Surrogate-model predictions

* orthorhombic ZrSi(010)/cubic CdSe(100) interface: ML-estimated r²SCAN+rVV10 (remark: this method failed a lab check: work of separation) ideal work of separation 1.39 J/m^2